Estimated by a model fitted to DFT

Compound	System	Functional	Result
silicon	P_Si-Cr_i pair	ML-HSE06	binding energy of the complex formed via P_Si(+1) + Cr_i(0) → P_Si–Cr_i(+1) 0.13 eV
corundum (Al2O3)	complex of one Al atom in place of a host O atom and one O atom in an interstitial position at nearest-neighbour separation	surrogate HSE06	energy lowering upon pairing, Al_O(+1) + O_i(0) → Al_O–O_i(+1) 5.11 eV